Neural-network predictions for possibly hypothetical materials

an ML model of the study of a defect (r2SCAN, against HSE06's band edges) run on Bi5Ga5P2S12 (space group No. 2), arsenic-for-sulfur substitution (As_S) (remark: further charges may be stable) finished: E_f(defect) at E_F = (E_V + E_C)/2 for the most favorable chemical potentials = 0.67 eV